ML estimates for real and hypothetical materials

With ML-r2SCAN, we obtain for TlAgW2Se2S4 [C2/c] an atomization energy per atom of 4.4 eV per atom.
Calculations on FeNb2Se6 [C2/m] with ML-r2SCAN+rVV10 yield an atomization energy per atom of 4.6 eV per atom.
With ML-r2SCAN+rVV10, we obtain for H33C20N3O16 [P1] an atomization energy per atom of 4.6 eV per atom.
With ML-r2SCAN, we obtain for ZrZn6Pd [P4/mmm] an atomization energy per atom of 2.6 eV per atom.